Neural-network predictions:

[ML-r²SCAN with HSE06's shift] non-crystalline Ge16Sb53Te18Se13 (at.%) (remark: a learned potential made the glass; this method failed a lab check): estimated Tauc gap = 0.30 eV
[ML-r²SCAN with HSE06's shift] non-crystalline HfO2–Y2O3–La2O3–Al2O3 (54 mol% HfO2, 16.8 mol% Y2O3, 15.3 mol% La2O3, 13.9 mol% Al2O3) (remark: a learned potential made the glass; this method failed a lab check): estimated Tauc gap = 5.58 eV
[ML-r²SCAN with HSE06's shift] amorphous Sn60P22N18 oxide (remark: a learned potential made the glass; this method failed a lab check): estimated Tauc gap = 3.27 eV
[ML-r²SCAN with HSE06's shift] non-crystalline Hf0.92Sr0.08O1.44N0.32 (remark: a learned potential made the glass; this method failed a lab check): estimated Tauc gap = 4.02 eV
[ML-r²SCAN with HSE06's shift] non-crystalline TiO2–Ta2O5–ZrO2–La2O3 (66.7 mol% TiO2, 19.8 mol% Ta2O5, 9.9 mol% ZrO2, 3.7 mol% La2O3) (remark: a learned potential made the glass; this method failed a lab check): estimated Tauc gap = 4.22 eV
[ML-r²SCAN with HSE06's shift] non-crystalline Zr24In12Te10Se54 (at.%) (remark: a learned potential made the glass; this method failed a lab check): estimated Tauc gap = 1.53 eV
[ML-r²SCAN with HSE06's shift] amorphous As6Ge12Te76Se6 (remark: a learned potential made the glass; this method failed a lab check): estimated Tauc gap = 0.64 eV
[ML-r²SCAN with HSE06's shift] non-crystalline Y2O3–TiO2–Al2O3–Nb2O5 (35 mol% Y2O3, 33.3 mol% TiO2, 16.7 mol% Al2O3, 15 mol% Nb2O5) (remark: a learned potential made the glass; this method failed a lab check): estimated Tauc gap = 4.45 eV
[ML-r²SCAN with HSE06's shift] non-crystalline Bi2O3–GeO2–Ta2O5 (62.1 mol% Bi2O3, 27.6 mol% GeO2, 10.3 mol% Ta2O5) (remark: a learned potential made the glass; this method failed a lab check): estimated Tauc gap = 3.52 eV
[ML-r²SCAN with HSE06's shift] non-crystalline Zr0.67Sc0.21Hf0.12O1.5N0.26 (remark: a learned potential made the glass; this method failed a lab check): estimated Tauc gap = 3.84 eV
[ML-r²SCAN with HSE06's shift] non-crystalline Ta2O5–GeO2 (56.2 mol% Ta2O5, 43.8 mol% GeO2) (remark: a learned potential made the glass; this method failed a lab check): estimated Tauc gap = 4.86 eV
[ML-r²SCAN with HSE06's shift] non-crystalline Ge14Te75Se11 (at.%) (remark: a learned potential made the glass; this method failed a lab check): estimated Tauc gap = 0.66 eV
[ML-r²SCAN with HSE06's shift] amorphous Y75Nb25 oxide (remark: a learned potential made the glass; this method failed a lab check): estimated Tauc gap = 4.58 eV
[ML-r²SCAN with HSE06's shift] amorphous Ge45Te37Se18 (remark: a learned potential made the glass; this method failed a lab check): estimated Tauc gap = 0.50 eV
[ML-r²SCAN with HSE06's shift] non-crystalline ZrO0.58N0.95 (remark: a learned potential made the glass; this method failed a lab check): estimated Tauc gap = 2.79 eV
[ML-r²SCAN with HSE06's shift] amorphous Al56Ta44 oxynitride with 41% N (remark: a learned potential made the glass; this method failed a lab check): estimated Tauc gap = 3.61 eV
[ML-r²SCAN with HSE06's shift] amorphous Sr61Ti31Ta8 oxide (remark: a learned potential made the glass; this method failed a lab check): estimated Tauc gap = 4.78 eV
[ML-r²SCAN with HSE06's shift] non-crystalline Si44Sb29Te27 (at.%) (remark: a learned potential made the glass; this method failed a lab check): estimated Tauc gap = 0.60 eV
[ML-r²SCAN with HSE06's shift] non-crystalline B2O3–TiO2–Nb2O5 (26.5 mol% B2O3, 52.9 mol% TiO2, 20.6 mol% Nb2O5) (remark: a learned potential made the glass; this method failed a lab check): estimated Tauc gap = 4.22 eV
[ML-r²SCAN with HSE06's shift] non-crystalline W49Sb27S24 (at.%) (remark: a learned potential made the glass; this method failed a lab check): estimated Tauc gap = 1.87 eV
[ML-r²SCAN with HSE06's shift] non-crystalline La2O3–MgO–TiO2 (36.1 mol% La2O3, 40.8 mol% MgO, 23.1 mol% TiO2) (remark: a learned potential made the glass; this method failed a lab check): estimated Tauc gap = 4.67 eV
[ML-r²SCAN with HSE06's shift] amorphous Si54Zr28Al18 oxynitride with 42% N (remark: a learned potential made the glass; this method failed a lab check): estimated Tauc gap = 3.83 eV
[ML-r²SCAN with HSE06's shift] non-crystalline In13Sb5Te45Se37 (at.%) (remark: a learned potential made the glass; this method failed a lab check): estimated Tauc gap = 0.73 eV
[ML-r²SCAN with HSE06's shift] non-crystalline Ta2O5–La2O3–SiO2 (33.3 mol% Ta2O5, 21.7 mol% La2O3, 45 mol% SiO2) (remark: a learned potential made the glass; this method failed a lab check): estimated Tauc gap = 5.14 eV
[ML-r²SCAN with HSE06's shift] amorphous Sb22Ba26Cu3Se49 (remark: a learned potential made the glass; this method failed a lab check): estimated Tauc gap = 1.75 eV
[ML-r²SCAN with HSE06's shift] non-crystalline Al0.69B0.31O0.72N0.52 (remark: a learned potential made the glass; this method failed a lab check): estimated Tauc gap = 4.91 eV
[ML-r²SCAN with HSE06's shift] amorphous As29In7Se64 (remark: a learned potential made the glass; this method failed a lab check): estimated Tauc gap = 1.52 eV
[ML-r²SCAN with HSE06's shift] non-crystalline Ta2O5–SiO2–ZrO2–HfO2 (29.9 mol% Ta2O5, 44.2 mol% SiO2, 16.9 mol% ZrO2, 9.1 mol% HfO2) (remark: a learned potential made the glass; this method failed a lab check): estimated Tauc gap = 5.01 eV
[ML-r²SCAN with HSE06's shift] non-crystalline GeO2–HfO2–TiO2–Nb2O5 (64.6 mol% GeO2, 15.9 mol% HfO2, 13.8 mol% TiO2, 5.8 mol% Nb2O5) (remark: a learned potential made the glass; this method failed a lab check): estimated Tauc gap = 4.66 eV
[ML-r²SCAN with HSE06's shift] non-crystalline SiO2–Al2O3–Y2O3 (59.2 mol% SiO2, 21.8 mol% Al2O3, 19 mol% Y2O3) (remark: a learned potential made the glass; this method failed a lab check): estimated Tauc gap = 6.37 eV
[ML-r²SCAN with HSE06's shift] amorphous Ge34Sb11Se40Te15 (remark: a learned potential made the glass; this method failed a lab check): estimated Tauc gap = 0.85 eV
[ML-r²SCAN with HSE06's shift] amorphous Si80Sr20 oxynitride with 47% N (remark: a learned potential made the glass; this method failed a lab check): estimated Tauc gap = 5.02 eV